# Estimates from a network trained on simulations (not simulated directly)

ML-r2SCAN+rVV10 with HSE06 band edges run on monolayer h-BN on Ni(100) (remark: this method failed a lab check) finished: electron Schottky barrier = 2.19 eV
ML-r2SCAN+rVV10 with HSE06 band edges run on TaN(110) contact to monolayer Sb₂Te₃ (remark: this method failed a lab check) finished: electron Schottky barrier = -0.16 eV
ML-r2SCAN+rVV10 with HSE06 band edges run on As(0001) contact to monolayer InSe (remark: this method failed a lab check) finished: electron Schottky barrier = 0.51 eV
ML-r2SCAN+rVV10 with HSE06 band edges run on monolayer h-BN on Sc(10-10) (remark: this method failed a lab check) finished: electron Schottky barrier = 1.56 eV
ML-r2SCAN+rVV10 with HSE06 band edges run on TaSe₂ contact to monolayer SnSe₂ (remark: this method failed a lab check) finished: electron Schottky barrier = 0.52 eV
ML-r2SCAN+rVV10 with HSE06 band edges run on monolayer InSe on VTe2 (remark: this method failed a lab check) finished: electron Schottky barrier = 0.78 eV
ML-r2SCAN+rVV10 with HSE06 band edges run on Mo(111) contact to monolayer MoSe₂ (remark: this method failed a lab check) finished: electron Schottky barrier = 0.74 eV
ML-r2SCAN+rVV10 with HSE06 band edges run on Bi(01-12) contact to monolayer Sb₂Te₃ (remark: this method failed a lab check) finished: electron Schottky barrier = -0.15 eV
ML-r2SCAN+rVV10 with HSE06 band edges run on Ag(111) contact to monolayer ZrS₂ (remark: this method failed a lab check) finished: electron Schottky barrier = 0.29 eV
ML-r2SCAN+rVV10 with HSE06 band edges run on Td-MoTe₂ contact to monolayer SnO (remark: this method failed a lab check) finished: electron Schottky barrier = 2.51 eV
ML-r2SCAN+rVV10 with HSE06 band edges run on monolayer Bi2Se3 on Bi(01-12) (remark: this method failed a lab check) finished: electron Schottky barrier = -0.75 eV
ML-r2SCAN+rVV10 with HSE06 band edges run on Cd(10-10) contact to monolayer ZrNCl (remark: this method failed a lab check) finished: electron Schottky barrier = 0.16 eV
ML-r2SCAN+rVV10 with HSE06 band edges run on monolayer PbI2 on ZrN(100) (remark: this method failed a lab check) finished: electron Schottky barrier = 0.45 eV
ML-r2SCAN+rVV10 with HSE06 band edges run on Tl(0001) contact to monolayer SnS (remark: this method failed a lab check) finished: electron Schottky barrier = 0.63 eV
ML-r2SCAN+rVV10 with HSE06 band edges run on Pd(100) contact to monolayer MoSe₂ (remark: this method failed a lab check) finished: electron Schottky barrier = 0.99 eV
ML-r2SCAN+rVV10 with HSE06 band edges run on TiS₂ contact to monolayer PtTe₂ (remark: this method failed a lab check) finished: electron Schottky barrier = 1.03 eV
ML-r2SCAN+rVV10 with HSE06 band edges run on Nb₂CS₂ contact to monolayer PdS₂ (remark: this method failed a lab check) finished: electron Schottky barrier = 1.51 eV
ML-r2SCAN+rVV10 with HSE06 band edges run on Nb(100) contact to monolayer ZrSe₂ (remark: this method failed a lab check) finished: electron Schottky barrier = 0.43 eV
ML-r2SCAN+rVV10 with HSE06 band edges run on monolayer BiOI on Os(10-10) (remark: this method failed a lab check) finished: electron Schottky barrier = -0.44 eV
ML-r2SCAN+rVV10 with HSE06 band edges run on monolayer WS2 on PtTe2 (remark: this method failed a lab check) finished: electron Schottky barrier = 0.61 eV
ML-r2SCAN+rVV10 with HSE06 band edges run on Cu(100) contact to monolayer GaS (remark: this method failed a lab check) finished: electron Schottky barrier = 0.59 eV
ML-r2SCAN+rVV10 with HSE06 band edges run on Cu(111) contact to monolayer PdS₂ (remark: this method failed a lab check) finished: electron Schottky barrier = 0.58 eV
ML-r2SCAN+rVV10 with HSE06 band edges run on monolayer PbI2 on PdTe2 (remark: this method failed a lab check) finished: electron Schottky barrier = 0.51 eV
ML-r2SCAN+rVV10 with HSE06 band edges run on Ta(110) contact to monolayer MoTe₂ (remark: this method failed a lab check) finished: electron Schottky barrier = 0.67 eV
ML-r2SCAN+rVV10 with HSE06 band edges run on PtTe₂ contact to monolayer BiOBr (remark: this method failed a lab check) finished: electron Schottky barrier = -0.28 eV
ML-r2SCAN+rVV10 with HSE06 band edges run on Y(0001) contact to monolayer GaTe (remark: this method failed a lab check) finished: electron Schottky barrier = 1.00 eV
ML-r2SCAN+rVV10 with HSE06 band edges run on Ti₃C₂Cl₂ contact to monolayer SnSe (remark: this method failed a lab check) finished: electron Schottky barrier = 1.31 eV
ML-r2SCAN+rVV10 with HSE06 band edges run on Ru(10-10) contact to monolayer GaS (remark: this method failed a lab check) finished: electron Schottky barrier = 0.90 eV
ML-r2SCAN+rVV10 with HSE06 band edges run on V(110) contact to monolayer HfS₂ (remark: this method failed a lab check) finished: electron Schottky barrier = 0.50 eV
ML-r2SCAN+rVV10 with HSE06 band edges run on monolayer MoTe2 on TaSe2 (remark: this method failed a lab check) finished: electron Schottky barrier = 1.37 eV
ML-r2SCAN+rVV10 with HSE06 band edges run on Ir(111) contact to monolayer α-In₂Se₃ (tetrahedral In down) (remark: this method failed a lab check) finished: electron Schottky barrier = 0.58 eV
ML-r2SCAN+rVV10 with HSE06 band edges run on monolayer MoSe2 on Rh(111) (remark: this method failed a lab check) finished: electron Schottky barrier = 0.92 eV